# Surrogate-model predictions (not calculations)

1. Na<sub>2</sub>SnBr<sub>6</sub> (Fm-3m): ML-HSE06 electronic permittivity 3.32
2. Na3TaTe4 (Pmn21): ML-r²SCAN electronic permittivity by r2SCAN 4.87
3. RbSm<sub>2</sub>CuSe<sub>4</sub> (Cmcm): ML-HSE06 electronic permittivity 6.10
4. Ra<sub>2</sub>TeO<sub>5</sub> (Pnma): ML-r²SCANh electronic permittivity 3.63
5. LaMg<sub>3</sub>P<sub>3</sub> (P6<sub>3</sub>/mmc): ML-HSE06 electronic permittivity 7.94
6. NiHfF<sub>6</sub> (R-3): ML-r²SCAN+U and HSE06 electronic permittivity 2.17
7. Ca<sub>4</sub>CrInV<sub>2</sub>O<sub>12</sub> (P2<sub>1</sub>/m): ML-HSE06, on the structure from r²SCAN+U electronic permittivity 5.17
8. Cu<sub>3</sub>PSe<sub>2</sub>S<sub>2</sub> (Pmn2<sub>1</sub>): ML-r²SCAN and r²SCAN+rVV10 electronic permittivity 10.0
9. Ba2Cr2Hf4O13 (C2/m): ML-r²SCAN+U and HSE06 electronic permittivity 4.03
10. P<sub>4</sub>H<sub>10</sub>Cl<sub>2</sub>FeSe<sub>2</sub> (C2/c): ML-HSE06 electronic permittivity 3.67
11. Ra<sub>2</sub>ZnO<sub>2</sub>I<sub>2</sub> (C2/m): ML-HSEsol electronic permittivity 3.81
12. Pb<sub>2</sub>CdSnS<sub>4</sub> (I-42m): ML-r²SCAN electronic permittivity by r2SCAN 10.9
13. PbTi<sub>2</sub>SnO<sub>6</sub> (P4/mmm): ML-r²SCAN electronic permittivity by r2SCAN 7.39
14. Rb<sub>5</sub>Be<sub>10</sub>As<sub>6</sub>P<sub>9</sub>O<sub>50</sub> (P1): ML-r²SCAN electronic permittivity by r2SCAN 2.44
15. BeFe2O4 (I-4): ML-r²SCAN electronic permittivity by r2SCAN 4.57
16. Cs<sub>2</sub>ZrAs<sub>2</sub> (Ibam): ML-r²SCAN electronic permittivity by r2SCAN 6.23